# A fitted model's guesses for possibly hypothetical materials (not first-principles results)

Task: estimate the ML-r2SCAN+rVV10 result for La₂SbSe₅ (space group Pbam, #55).
Answer: imaginary dielectric function ε_2 (interband only) at 2 eV 8

Q: What does ML-r²SCAN give for NbZn₁₆Cr₂Ni₁₂Sn₂ (space group Cmm2, #35)?
A: The imaginary dielectric function ε_2 (interband only) at 2 eV is 20.

Task: estimate the ML-r²SCAN result for Hf3Mg2Sc4 (space group Pm-3m).
Answer: imaginary dielectric function ε_2 (interband only) at 2 eV 18

Q: What does ML-r²SCAN give for NiIr4Ga5 (space group P4/mmm)?
A: The imaginary dielectric function ε_2 (interband only) at 2 eV is 15.

Task: estimate the ML-r²SCAN result for MnIr₃Pd₄Pt (space group P4/mmm, #123).
Answer: imaginary dielectric function ε_2 (interband only) at 2 eV 25

Q: What does ML-r²SCAN give for LaO₅Si (space group P4/mmm, #123)?
A: The imaginary dielectric function ε_2 (interband only) at 2 eV is 0.39.

Task: estimate the ML-r²SCAN result for Mo₆CuSi (space group Pm3̄, #200).
Answer: imaginary dielectric function ε_2 (interband only) at 2 eV 34

Task: estimate the ML-r²SCAN result for PtPd₁₅Sn₄ (space group P4/mmm, #123).
Answer: imaginary dielectric function ε_2 (interband only) at 2 eV 26

Q: What does ML-r²SCAN give for La₃Pd₂Ga₃ (space group P6̄2m, #189)?
A: The imaginary dielectric function ε_2 (interband only) at 2 eV is 16.

Task: estimate the ML-r²SCAN result for YbPdGe2 (space group Immm).
Answer: imaginary dielectric function ε_2 (interband only) at 2 eV 18

Task: estimate the ML-r²SCAN result for Ga₃Rh₂PdSn₃ (space group P6̄2m, #189).
Answer: imaginary dielectric function ε_2 (interband only) at 2 eV 24

Q: What does ML-r²SCAN give for Ni₅Zn₄Pt (space group P4/mmm, #123)?
A: The imaginary dielectric function ε_2 (interband only) at 2 eV is 15.

Task: estimate the ML-r²SCAN result for La₂Zn₄In₃Tl (space group P4̄m2, #115).
Answer: imaginary dielectric function ε_2 (interband only) at 2 eV 24

Q: What does ML-r²SCAN give for FeCo₄Rh (space group F4̄3m, #216)?
A: The imaginary dielectric function ε_2 (interband only) at 2 eV is 23.

Q: What does ML-r2SCAN+rVV10 give for MgNi₂AsCl₃ (space group P4/mmm, #123)?
A: The imaginary dielectric function ε_2 (interband only) at 2 eV is 5.3.

Q: What does ML-r²SCAN give for V4Ru5Ge (space group P4/mmm)?
A: The imaginary dielectric function ε_2 (interband only) at 2 eV is 34.

Task: estimate the ML-r²SCAN result for CaPd₄Hg₂Ga (space group R3̄m, #166).
Answer: imaginary dielectric function ε_2 (interband only) at 2 eV 11

Task: estimate the ML-r²SCAN result for Sc₆IrCu₅ (space group Cmmm, #65).
Answer: imaginary dielectric function ε_2 (interband only) at 2 eV 8

Task: estimate the ML-r²SCAN result for Ti₃Co₄P₄ (space group Pm, #6).
Answer: imaginary dielectric function ε_2 (interband only) at 2 eV 23

Task: estimate the ML-r²SCAN result for Ba5MgCr3Mo2W (space group P4/mmm).
Answer: imaginary dielectric function ε_2 (interband only) at 2 eV 16

Task: estimate the ML-r²SCAN result for Al₆P₂S (space group C2/m, #12).
Answer: imaginary dielectric function ε_2 (interband only) at 2 eV 22

Task: estimate the ML-r²SCAN result for Y₆Ga₂As₃ (space group C2/m, #12).
Answer: imaginary dielectric function ε_2 (interband only) at 2 eV 10

Task: estimate the ML-r²SCAN result for Ti4MoAu3 (space group P4/mmm).
Answer: imaginary dielectric function ε_2 (interband only) at 2 eV 20

Q: What does ML-r²SCAN give for Re12RuIn3 (space group Pmmm)?
A: The imaginary dielectric function ε_2 (interband only) at 2 eV is 33.